{"formula": "BiSrO2Br", "sg": "Cmcm", "xc": "ML-r²SCAN+rVV10", "compression modulus [GPa]": 49.1}
{"formula": "Y7MnIn2C4", "sg": "P1", "xc": "ML-r2SCAN", "plasma frequency [eV]": 1.80}
{"formula": "Zr3WMn8", "sg": "P1", "xc": "ML-r2SCAN", "predicted electronic band gap [eV]": 0.00}
{"formula": "silver aluminium selenide", "sg": "I-42d", "case": "F on the Se site (F_Se), optimal growth conditions for forming the defect", "xc": "ML-r²SCAN with HSE06 band edges", "remark": "further charges may be stable", "defect formation energy at mid-gap [eV]": 1.81}
{"formula": "zirconium tellurium oxide glass (Te/(Zr+Te) = 0.39)", "xc": "ML-r²SCAN+rVV10", "remark": "a learned potential made the glass", "formation energy per atom [eV/atom]": -2.64}
{"formula": "Ag2NaK2CsSb2", "sg": "P21", "xc": "ML-r²SCAN+rVV10", "predicted electronic band gap [eV]": 1.38}
{"formula": "Mg3N2", "sg": "R-3c", "case": "(01-12) surface, from the bulk band edges", "xc": "ML-HSE06", "IP [eV]": 4.91}
{"formula": "Cd4SiN4", "sg": "P21/c", "case": "interstitial N, in the growth that favours it most", "xc": "ML-r²SCAN with HSE06 band edges", "remark": "further charges may be stable", "defect formation energy at mid-gap [eV]": 2.23}